Estimated by a model fitted to DFT

wurtzite gallium(III) nitride, gallium-site manganese next to a vanadium interstitial | ML-HSE06 | binding energy of the complex (positive = bound) for Mn(Ga)′ + vanadium(i)^•• → (Mn(Ga)-vanadium(i))^• 1.88 eV
zinc-blende GaAs (F-43m), Ga_As-Mg_Ga pair | surrogate HSE06 | neutral-state association energy 0.9 eV
InGaZnO4 (P2/m), Be_Zn-Zn_Ga pair, an ordered alloy | surrogate HSE06 | binding energy (positive if they attract) (Be_Zn(+1) + Zn_Ga(0) → Be_Zn–Zn_Ga(+1)) 0.25 eV
diamond cubic Si (Fd-3m), interstitial Ni and the Mn_i defect side by side | ML-HSE06 | pair binding energy for a Fermi level at mid-gap 0.32 eV